Estimates, from a fitted model

For each compound: ML-estimated formation enthalpy per atom [eV/atom]; ML-estimated highest phonon frequency [cm⁻¹]; ML-estimated shear modulus [GPa]; ML-estimated volume per atom V₀ [Å^3]
Sr6Tl6Zn4Ge2O23: -1.91 700 40 14.1
intermetallic AgRh: 0.19 200 55 15.2
Co3SiI10: -0.34 370 7.2 35
Fe2Se2.8Cr0.2O19.75H15.5: -1.05 2800 15 10.1
intermetallic ZnTi3: -0.15 310 62 16.4
platinum carbide (Pt2C3): 0.31 1400 73 11.7
NaPrBi3I9Br4: -0.88 190 7.2 39
intermetallic HfAl0.84Zn2.16: -0.40 290 68 16.4